Learned estimates of DFT results (not first-principles results):

[ML-DFT-HSE06] osmium oxytetrafluoride (OsOF4) (P2_12_12_1): estimated band gap E_g = 2.36 eV
[ML-DFT-r2SCAN] InZn11Rh (C2/m), neutral vacancy on the In sublattice (V_In), in the indium-rich limit: ΔE_f = 0.76 eV
[ML-r2SCAN with HSE06 band edges] Nb3Ga contact to O-terminated diamond (111) (remark: this method failed a lab check): n-type Schottky barrier = 3.79 eV
[ML-r2SCAN and HSE06] NpPO4 (P21/c): static ε_r = 12.7
[ML-DFT-r2SCAN] a-Al–Si–O–N (20.2 at.% Al, 18.6 at.% Si, 48.3 at.% O and 12.8 at.% N) (remark: a learned potential made the glass): energy of formation per atom = -2.56 eV/atom
[ML-r2SCAN with HSE06 band edges] Ge3N4 (P63/m, hexagonal), Ce on the Ge site (remark: further charges may be stable): (+/0) thermodynamic transition level above the valence band edge = 0.50 eV
[ML-DFT-r2SCAN] amorphous Y40Sc44Ti16 (remark: a learned potential made the glass): ΔE_form = 0.17 eV/atom
[ML-DFT-r2SCAN] Sc4In5Fe2CoNi3 (P2_1): unscreened plasma frequency = 2.00 eV
[ML-r2SCAN+rVV10] NaSbBi3 (R3m): formation enthalpy = -0.11 eV/atom
[ML-r2SCAN+rVV10] film of SnS2 (0001) on Gd3Ga5O12 (110) (remark: this method failed a lab check): ideal work of separation = 0.48 J/m^2
[ML-HSE06 + spin-orbit coupling] In0.25Ga0.75As0.3125Sb0.6875–Al0.125Ga0.875As0.125P0.875 heterointerface on a (001) GaAs substrate (remark: this method failed a lab check): conduction band offset E_c(Al0.125Ga0.875As0.125P0.875) − E_c(In0.25Ga0.75As0.3125Sb0.6875) = 0.09 eV
[ML-r2SCAN+U] Al(SO4)F (P-1) (remark: without LO-TO splitting): highest optical phonon frequency at Γ = 1227 1/cm
[ML-DD-RSH-CAM] In2AlN3 (Cmc2_1), Sn substituting for In (Sn_In) (remark: further charges may be stable): (+/0) thermodynamic transition level above the valence band edge = 2.30 eV
[ML-DFT-PBEsol] La2ZnO4 (C2/m), (20-1) face: VBM depth below vacuum = 5.35 eV
[ML-r2SCAN+rVV10] stack of two ZrSeS monolayers (remark: this method failed a lab check): W_sep = 0.278 J/m^2
[ML-r2SCAN with HSE06 band edges] LaCu2 contact to Ge (110) (remark: this method failed a lab check): n-type Schottky barrier = 0.57 eV
[ML-DFT-r2SCAN] Ga12SiNi12GeB6 (Cmmm), (110) face: O adsorption energy (r2SCAN) = -0.50 eV
[ML-DFT-r2SCAN] Y3CSb (P4/mbm) (remark: without LO-TO splitting): highest optical phonon frequency at Γ = 449 1/cm
[ML-r2SCAN+rVV10] Ca3Mg2Cu2Sb4 (P-3m1): effective mass of a hole (m*_h) = 0.236 m0
[ML-DFT-r2SCAN] Hf (I4/mmm), dilute Y solute: dissolution energy from the elemental solute = 0.77 eV
[ML-HSE06 + spin-orbit coupling] Si–Si0.75Ge0.125Sn0.125 heterointerface on a (001) Si0.03125Ge0.96875 substrate (remark: this method failed a lab check): valence band offset E_v(Si) − E_v(Si0.75Ge0.125Sn0.125) = -0.16 eV
[ML-r2SCAN+U and HSE06] SrBi4Fe4TiO15 (Cm): high-frequency dielectric constant ε_∞ = 5.57
[ML-r2SCAN+U] BaNi2(PO4)2 (Cmce): effective mass of electrons = 15.4 m0
[ML-r2SCAN+rVV10] FeIn6Bi2 (P-62m): estimated band gap E_g = 0.00 eV
[ML-r2SCAN+rVV10 with HSE06 band edges] SrSiO3 (10-1)/Te2O5 (10-1), coincidence cell 4: valence band offset E_v(SrSiO3) − E_v(Te2O5) = -0.28 eV
[ML-DFT-r2SCAN] GaFeCu3Bi3S9 (P2): bulk modulus K = 47.3 GPa
[ML-r2SCAN+rVV10] Ba2InBi3 (Pnma): shear modulus = 16.2 GPa
[ML-r2SCAN+rVV10] film of fcc Co (110) on cubic LaAlO3 (110) (remark: this method failed a lab check): ideal work of separation = 1.79 J/m^2
[ML-r2SCAN with HSE06 band edges] MgBeSe2 (I-42d), Li substituting for Mg (Li_Mg), Δμ at the growth limit of lowest defect ΔH_f (remark: further charges may be stable): defect formation energy at mid-gap = -0.23 eV
[ML-DFT-HSE06] KRbLi2Se2 (P2/m): estimated band gap E_g = 3.32 eV
[ML-DFT-HSE06] InAl(PO4)2 (C2/m): high-frequency dielectric constant ε_∞ = 2.85
[an ML model of the study of adsorption in HSE06 (starting from r2SCAN's structures)] Ba2Pd6AsP (R-3m), (01-18) face: HSE06 adsorption energy of CO = -1.67 eV